Properties predicted by machine learning for known or invented materials (not calculations)

ML-r2SCAN run on trigonal Fr₂Hf(PO₄)₂ (P-3) finished: energy separation between the two highest valence bands = 0.000 eV
ML-r2SCAN+U run on rhombohedral ZnMoF₆ (R-3) finished: ΘCW = 2 K